Estimates, from a fitted model

Columns: ML-estimated elastic constant C12 [GPa]; ML-estimated coefficient of linear thermal expansion [10⁻⁶/K]; ML-estimated thermal conductivity κ [W/(cm K)]
F (Fm-3m) = 3.54 43 0.0283
Hg11Se2Te9 = 38.9 5.7 0.0081